Surrogate-model predictions

* P4/nmm ZrSiSe(001) on Fm-3m AgBr(100): ML-predicted r2SCAN+rVV10 (remark: this method failed a lab check: work of separation) work of separation 0.39 J/m²
* CuAu(101) bonded to YAlO3(001): ML-predicted r2SCAN+rVV10 (remark: this method failed a lab check: a work of adhesion's change between two substrates) work of separation 1.23 J/m²
* Fm-3m CoSi2(110)/R-3m RbLuO2(10-14) interface: ML-predicted r2SCAN+rVV10 (remark: this method failed a lab check: work of separation) work of separation 0.76 J/m²
* P63/mmc LiO(0001)/Pnma TcP3(100) interface: ML-predicted r2SCAN+rVV10 work of separation 3.45 J/m²
* Al(111) bonded to W-terminated W2B(001): ML-predicted r2SCAN+rVV10 (remark: this method has passed no lab check, and failed one on pairs that react) work of separation 4.41 J/m²
* C2/m Nb2Se(001)/P63/mmc InGaO3(10-12) interface: ML-predicted r2SCAN+rVV10 (remark: this method failed a lab check: work of separation) work of separation 1.59 J/m²
* Pm-3m SrHg(111) on P4/nmm TaMoN(001): ML-predicted r2SCAN+rVV10 work of separation 1.13 J/m²
* P63/mmc Sc2O2S(0001)/F-43m YNiSb(110) interface: ML-predicted r2SCAN+rVV10 work of separation 1.1 J/m²